# A fitted model's guesses for possibly hypothetical materials (not calculations)

Nb21GaSn2Ge5As12 (Cm) / ML-r2SCAN / formation enthalpy: -0.6 eV/atom
strontium calcium rhodium arsenide Sr2CaRh4As3 (P-4m2, #115) / ML-r2SCAN / formation enthalpy: -0.8 eV/atom
yttrium copper palladium oxide YCu3Pd4O12 (Im-3, #204) / ML-r2SCAN / formation enthalpy: -1.0 eV/atom
Tb3Tl5 (Cmcm) / ML-r2SCAN / formation enthalpy: -0.4 eV/atom